| Formula | Symmetry | Theory | Cohesive energy [eV/atom] |
|---|---|---|---|
| PtFeSn2 | P-3m1 | ML-DFT-r2SCAN | 4.46 |